# Neural-network predictions for real and hypothetical materials (not simulated directly)

According to ML-r²SCAN+rVV10, cubic KMgF₃(100) deposited on mullite-type Bi₂Al₄O₉(100) (remark: this method failed a lab check) has an interfacial work of separation of 0.53 J m⁻².

At the ML-r²SCAN and r²SCAN+rVV10 level, RaPaPSe₃S₃ (P3̄1m) shows an electronic part of the relative permittivity (εel) of 6.26.

At the ML-r²SCAN+rVV10 level, the Mo₂N(100)/Mg(0001) interface (remark: this method failed a lab check) shows an interfacial work of separation of 2.21 J m⁻².

At the ML-r²SCAN+rVV10 level, amorphous Ga₀.₃₃Zn₀.₂₈Al₀.₂Sn₀.₁₉Ox (remark: a learned potential made the glass) shows a formation energy of -2.09 eV atom⁻¹.